Machine-learning estimates, not calculations

* zinc-blende gallium monoarsenide (F-43m), Pd_i diffusion, q=+1: surrogate r2SCAN meta-GGA migration barrier 0.25 eV
* ordered Hf0.5Zr0.5O2 (Pc), Ta–In complex (Ta_Hf–In_Zr), an ordered alloy: ML-predicted HSE06 hybrid DFT (remark: shallow levels aren't counted) (0/−1) CTL above the VBM 4.82 eV
* polar orthorhombic hafnium dioxide (Pca2_1), F–Ca complex (F_i–Ca_Hf): ML-predicted HSE06 hybrid DFT pairing energy for Ca_Hf× + F_i′ → (Ca_Hf–F_i)′ (energy released on pairing) 1.68 eV
* α-quartz GeO2 (P3121), Ca on Ge's site next to In on Ge's site: ML-predicted HSE06 hybrid DFT pairing energy for neutral pair from neutral constituents (energy released on pairing) 1.54 eV
* alpha-SnO (P4/nmm), Ga on O's site next to interstitial Li: estimated HSE06 hybrid DFT pairing energy for Ga_O••• + Li_i• → (Ga_O–Li_i)•••• (energy released on pairing) -0.33 eV
* zinc-blende GaP (F-43m), Se on P's site next to Ta on Ga's site: ML-HSE06 hybrid DFT (remark: shallow levels aren't counted) (+3/+2) CTL above the VBM 0.17 eV
* hexagonal boron nitride, Nb–Cd complex (Nb_B–Cd_B): ML-estimated HSE06 hybrid DFT (remark: shallow levels aren't counted) (0/−1) CTL above the VBM 3.64 eV
* 2H-molybdenum(IV) sulfide, Cu–K complex (Cu_i–K_Mo): estimated HSE06 hybrid DFT pairing energy for Fermi level at the valence band maximum (energy released on pairing) 0.53 eV
* indium gallium zinc oxide (InGaZnO4) (P2/m), Li–Hf complex (Li_i–Hf_In), an ordered alloy: ML-HSE06 hybrid DFT pairing energy for Hf_In• + Li_i• → (Hf_In–Li_i)•• (energy released on pairing) -0.23 eV
* bixbyite indium sesquioxide, vacancy–Ga complex (Vac_O–Ga_In): ML-predicted HSE06 hybrid DFT pairing energy for neutral pair from neutral constituents (energy released on pairing) 0.41 eV
* β-gallia (C2/m), N_i diffusion, q=+5: ML-HSE06 hybrid DFT migration barrier 1.7 eV
* rock-salt magnesium monoxide (Fm-3m), vacancy-assisted diffusion of substitutional Se on O sites, q=0: estimated r2SCAN meta-GGA migration barrier 4.91 eV
* wurtzite gallium mononitride (P6_3mc), Ga–C complex (Ga_i–C_Ga): surrogate HSE06 hybrid DFT (remark: shallow levels aren't counted) (+2/+1) CTL above the VBM 2.48 eV
* 4H-SiC (P63mc), Ge on Si's site next to interstitial Cr: surrogate HSE06 hybrid DFT pairing energy for Ge_Si× + Cr_i′ → (Ge_Si–Cr_i)′ (energy released on pairing) -0.02 eV
* B3 aluminium arsenide, Li–Be complex (Li_i–Be_Al): estimated HSE06 hybrid DFT pairing energy for neutral pair from neutral constituents (energy released on pairing) 2.62 eV
* diamond-cubic carbon (Fd-3m), As_i diffusion, q=+3: ML-predicted HSE06 hybrid DFT migration barrier 4.24 eV
* diamond-cubic germanium, O–Zn complex (O_i–Zn_Ge): ML-HSE06 hybrid DFT pairing energy for Zn_Ge′′ + O_i× + 2 h⁺ → (Zn_Ge–O_i)× (energy released on pairing) 0.21 eV
* α-aluminium oxide (R-3c), Zr–B complex (Zr_Al–B_Al): ML-predicted HSE06 hybrid DFT pairing energy for B_Al• + Zr_Al• → (B_Al–Zr_Al)•• (energy released on pairing) 0.15 eV
* cassiterite (tin(IV) oxide), P–Li complex (P_Sn–Li_Sn): ML-HSE06 hybrid DFT (remark: shallow levels aren't counted) (−1/−2) CTL above the VBM 1.54 eV
* alpha-beryllium monoxide, N–Ba complex (N_O–Ba_Be): surrogate HSE06 hybrid DFT pairing energy for Ba_Be× + N_O× → (Ba_Be–N_O)× (energy released on pairing) 0.93 eV
* monoclinic zirconium oxide, F–C complex (F_i–C_Zr): ML-predicted HSE06 hybrid DFT pairing energy for Fermi level in the middle of the gap (energy released on pairing) 1.03 eV
* rhombohedral lanthanum aluminum oxide (R-3c), Ge_i diffusion, q=+4: ML-estimated r2SCAN meta-GGA migration barrier 2.16 eV
* zinc-blende ZnS (F-43m), vacancy-assisted diffusion of substitutional I on S sites, q=+1: estimated r2SCAN meta-GGA migration barrier 2.71 eV
* wurtzite aluminium nitride (P6_3mc), vacancy–Mn complex (Vac_N–Mn_Al): ML-estimated HSE06 hybrid DFT (remark: shallow levels aren't counted) (−1/−2) CTL above the VBM 5.11 eV
* 2H-tungsten(IV) selenide (P6_3/mmc), Zn–Mo complex (Zn_W–Mo_W): ML-estimated HSE06 hybrid DFT pairing energy for Fermi level in the middle of the gap (energy released on pairing) -0.09 eV
* fluorite calcium difluoride, vacancy–Y complex (Vac_F–Y_Ca): surrogate HSE06 hybrid DFT pairing energy for Y_Ca• + Vac_F× → (Y_Ca–Vac_F)• (energy released on pairing) 0.3 eV
* alpha-quartz silicon(IV) oxide (P3_221), vacancy–Re complex (Vac_O–Re_Si): estimated HSE06 hybrid DFT pairing energy for Fermi level at the valence band maximum (energy released on pairing) -2.82 eV
* diamond cubic Si (Fd-3m), interstitial Cl next to interstitial H: ML-HSE06 hybrid DFT pairing energy for neutral pair from neutral constituents (energy released on pairing) 2.15 eV
* rutile (titanium(IV) oxide), N–Mn complex (N_i–Mn_Ti): estimated HSE06 hybrid DFT (remark: shallow levels aren't counted) (+1/0) CTL above the VBM 1.62 eV
* zircon-type ZrSiO4 (I4_1/amd), vacancy-assisted diffusion of substitutional Br on O sites, q=+3: estimated r2SCAN meta-GGA migration barrier 2.86 eV
* zinc-blende ZnSe (F-43m), Ru_i diffusion, q=+4: estimated r2SCAN meta-GGA migration barrier 1.44 eV
* Si2N2O (Cmc21), F on O's site next to Li on Si's site: estimated HSE06 hybrid DFT pairing energy for neutral pair from neutral constituents (energy released on pairing) 5.79 eV